Q: What does ML-DFT-r2SCAN give for AlMn3Pd4 [I4/mmm]?
A: The resistivity × MFP along the best axis is 16 ×10⁻¹⁶ Ω m².

Q: What does ML-DFT-r2SCAN give for Sr2CuY [Amm2]?
A: The resistivity × MFP along the best axis is 23 ×10⁻¹⁶ Ω m².

Task: estimate the ML-DFT-r2SCAN result for Ag2Al7BaY2 [C2].
Answer: resistivity × MFP along the best axis 18 ×10⁻¹⁶ Ω m²

Task: estimate the ML-DFT-r2SCAN result for Ga2LaPt4Y [Pmc2_1].
Answer: resistivity × MFP along the best axis 16 ×10⁻¹⁶ Ω m²